{"compound": "La-Zn-Ga-Pd compound La₂ZnGa₂Pd₃", "space_group": "P-4m2", "method": "ML-r²SCAN", "heat of formation [eV/atom]": -0.8}
{"compound": "Y5PuTl7Ga2", "space_group": "Ibam", "method": "ML-r²SCAN", "estimated bandgap [eV]": 0.0}
{"compound": "trigonal Sc₂C(10-10) on cubic SrTe(100)", "method": "ML-r²SCAN+rVV10 with HSE06 band edges", "remark": "this method failed a lab check", "E_c − E_F at the interface [eV]": 0.2}
{"compound": "Ge/Al₀.₃₇₅In₀.₆₂₅P heterojunction, pseudomorphic on GaAs₀.₃₇₅Sb₀.₆₂₅(001)", "method": "ML-HSE06 + spin-orbit coupling", "remark": "this method failed a lab check", "CBO (In₀.₆₂₅Al₀.₃₇₅P − Ge) [eV]": 0.6}